Output of a DFT surrogate for real and hypothetical materials (not first-principles results):

ML-r²SCAN run on glassy Co64Hf25B11 (at.%) (remark: a learned potential made the glass) finished: formation energy = -0.14 eV/atom
ML-r2SCAN on a learned potential's paths run on HfScB4 (P6/mmm), vacancy-mediated Sc self-diffusion, path: the easiest finished: migration barrier = 4.03 eV
ML-r2SCAN+rVV10 run on bilayer of CuC3NH4I (remark: this method failed a lab check) finished: work of separation = 0.224 J/m²
ML-r²SCAN run on iridium diboride (IrB2) (C2/m), (110) surface finished: work function = 5.11 eV